Estimates for ideal, clean interfaces

Crystal & Theory & Remark & Work of separation [J/m²] \\
\hline
Ccce AuSn$_{4}$(010)/P$\bar{6}$m2 NbN(10$\bar{1}$2) junction & surrogate r2SCAN+rVV10 & - & 2.84 \\
P$\bar{6}$m2 TaN(10$\bar{1}$0)/R$\bar{3}$ CaSnO$_{3}$(01$\bar{1}$2) junction & surrogate r2SCAN+rVV10 & this method failed a lab check: work of separation & 1.56 \\
I4/mmm TiH$_{2}$(112)/I4/mmm TiGa$_{3}$(001) junction & surrogate r2SCAN+rVV10 & - & 2.35 \\
P$\bar{3}$m1 Hf$_{2}$N$_{2}$S(01$\bar{1}$1)/I4/mmm BaO$_{2}$(110) junction & surrogate r2SCAN+rVV10 & - & 0.59 \\
I4/mcm Hf$_{2}$Ge(112)/Pmmn Cu$_{3}$Ge(100) junction & surrogate r2SCAN+rVV10 & - & 3.16 \\
Pnnm CrB$_{4}$(101)/P$\bar{3}$m1 Sc$_{2}$C(0001) junction & surrogate r2SCAN+rVV10 & - & 3.97 \\
Cmcm YGe3(001) on Fd-3m Ti2C(111) & surrogate r2SCAN+rVV10 & - & 3.52 \\
Fd$\bar{3}$m Si(110)/P$\bar{3}$m1 Ag$_{2}$BaS$_{2}$(0001) junction & surrogate r2SCAN+rVV10 & - & 1.18 \\
P63/mmc RhTe(10-11) on Cmc21 MoP2(111) & surrogate r2SCAN+rVV10 & - & 2.18 \\
P4/mmm CuAu(101)/Cmcm YSi(010) junction & surrogate r2SCAN+rVV10 & - & 2.69 \\
P4/nmm ZrSiS(001) on R-3m PdCoO2(0001) & surrogate r2SCAN+rVV10 & - & 2.86 \\
V(110) in contact with TiAl-terminated Ti$_{3}$AlC(001) & surrogate r2SCAN+rVV10 & this method has passed no lab check, and failed one on pairs that react & 3.87 \\
Fm$\bar{3}$m ScSe(100)/P4/nmm NdSF(001) junction & surrogate r2SCAN+rVV10 & this method failed a lab check: work of separation & 1.49 \\
Fm-3m Ir(110) on I4/mmm Hf3Te2(001) & surrogate r2SCAN+rVV10 & - & 1.65 \\
Fm-3m Al(100) on I-43m Ca4Al6O13(100) & surrogate r2SCAN+rVV10 & this method failed a lab check: work of separation & 0.74 \\
P63/mmc NiAs(10-11) on P6/mmm NbB2(0001) & surrogate r2SCAN+rVV10 & - & 4.3 \\
P6$_{3}$/mcm Hf$_{5}$Ge$_{3}$(0001)/F$\bar{4}$3m InP(111)A junction & surrogate r2SCAN+rVV10 & this method failed a lab check: work of separation & 2.61 \\
I4/mmm Sr$_{4}$P$_{2}$O(110)/R3m InSe(0001) junction & surrogate r2SCAN+rVV10 & - & 0.41 \\
P$\bar{4}$3m Cu$_{3}$VS$_{4}$(110)/I4$_{1}$/amd TiO$_{2}$(101) junction & surrogate r2SCAN+rVV10 & - & 0.68 \\
R$\bar{3}$m KLuS$_{2}$(10$\bar{1}$4)/P4/nmm PrOCl(001) junction & surrogate r2SCAN+rVV10 & - & 0.6 \\
Fm$\bar{3}$m LaH$_{2}$(111)/P6$_{3}$/mmc Ti$_{2}$AlN(0001) junction & surrogate r2SCAN+rVV10 & - & 2.21 \\
P$\bar{3}$m1 HfS$_{2}$(0001)/Fd$\bar{3}$m C(100) junction & surrogate r2SCAN+rVV10 & - & 1.56 \\
Ibam Ba$_{2}$ZnBi$_{2}$(010)/Cmcm CsCuO(100) junction & surrogate r2SCAN+rVV10 & - & 0.53 \\
Ba(110) in contact with BaWO$_{4}$(101) & surrogate r2SCAN+rVV10 & this method failed a lab check: a work of adhesion's change between two substrates & 0.67 \\